Rough figures, taken from calculations and perturbed at random

## hafnon, HfSiO4, P_Si-P_Si complex
approximate HSE06 results
(0/-2) level measured from the valence band maximum: 6.63 eV

## germanium, nearest-neighbour pair of the Si_Ge substitutional defect and a single N atom replacing Ge
approximate HSE06 results
0/-1 thermodynamic level (from VBM): 0.69 eV